Approximate values: calculated results with some random noise added.

The table lists the approximate r2SCAN upper-bound migration barrier for 3D percolation for magnesium interstitial migration in zircon-type ZrSiO4 (charge state +2) as about 1.79 eV.
Method: approximate r2SCAN; property: upper-bound migration barrier for 3D percolation; structure: diffusion of gallium-site germanium via gallium vacancies in wurtzite gallium(III) nitride (charge state -2); value: about 2.8 eV.
For S migration by the vacancy mechanism in HfO2 (P21/c, monoclinic, on O's site, paired with a vacancy of O, charge +2), approximate r2SCAN gives the upper-bound migration barrier for 3D percolation as about 2.80 eV.
What does approximate r2SCAN give for the upper-bound migration barrier for 3D percolation of arsenic interstitial migration in monoclinic hafnium dioxide (charge state +3)? about 3.36 eV.
With exchange and correlation described by approximate r2SCAN, the upper-bound migration barrier for 3D percolation for diffusion of nitrogen-site carbon via nitrogen vacancies in wurtzite aluminum nitride (charge state 0) is about 5.29 eV.
Within the approximate r2SCAN approximation, the two-dimensional migration barrier ΔE_m in the (2 0 -1) plane (upper limit) for gold interstitial migration in β-gallia (charge state +1) takes the value about 2.3 eV.
Next is N migration by the interstitial mechanism in GeO2 (P3121, α-quartz, charge +3), where approximate r2SCAN puts the upper-bound migration barrier for 3D percolation at 1.7 eV.
